Mg7InAsTe7 [Pmm2] / ML-HSE06 hybrid DFT / predicted band gap 2.10 eV
Bi6YSb4As3 [R3] / ML-HSE06 hybrid DFT / predicted band gap 0.00 eV
Bi2K [C2/m] / ML-HSE06 hybrid DFT / predicted band gap 0.00 eV
Ba2CaZr4Rh4O17 [P3] / ML-HSE06 hybrid DFT / predicted band gap 3.05 eV